monoclinic C$_{3}$H$_{5}$Cl$_{3}$MgN$_{2}$ in C2/c
functional: ML-r2SCAN+rVV10
predicted band gap: 4.67 eV